A fitted model's guesses for known or invented materials.

Crystal & Symmetry & Functional & Remark & Result \\
\hline
SnGa2S(102) surface & I-42d & ML-r2SCAN & - & surface energy σ 0.55 J/m2 \\
SiTaAlOxNy glass (Si:Ta:Al = 78:15:7, O:N = 44:56) & - & ML-r²SCAN with HSE06's shift & a learned potential made the glass; this method failed a lab check & estimated band gap energy by the Tauc method 3.73 eV \\